Calculated results with some random noise added

When the Ga-F pair (Ga_{In}–F_{O}) in bixbyite In2O3 (Ia-3) is calculated with approximate HSE06 hybrid DFT, the binding energy Eb (neutral defects, positive if bound) is 0.31 eV.

When the S-Al pair (S_{O}–Al_{Ga}) in beta-Ga2O3 (C2/m) is calculated with approximate HSE06 hybrid DFT (remark: Al_Ga–S_O(+6) can rearrange into a lower defect; Al_Ga–S_O(+6) may not be converged; the host may rearrange around Al_Ga–S_O(+4); the host may rearrange around Al_Ga–S_O(+6)), the charge-state transition level (+6/+4) referenced to the VBM is 0.55 eV.

We ran approximate r2SCAN meta-GGA on interstitial Sb (Sb_{i}) diffusion in SiO2 (P3_221) (α-quartz, singly negative) (remark: r2SCAN's barrier changed by +0.34 eV from the smaller supercell to the larger, so it may not be converged in the cell's size; The lowest form's or the saddle's largest moves, in the smaller cell and then in HSE06, add up to over 0.8 Å, so HSE06's value is less sure) and found that its migration energy barrier along the [0 0 1] direction is 0.78 eV.

We ran approximate HSE06 hybrid DFT on the Ta-C pair (Ta_{Zr}–C_{O}) in monoclinic ZrO2 (remark: the host may rearrange around C_O–Ta_Zr(+7); C_O–Ta_Zr(+7) may not be converged) and found that its charge-state transition level (+7/+5) referenced to the VBM is 2.25 eV.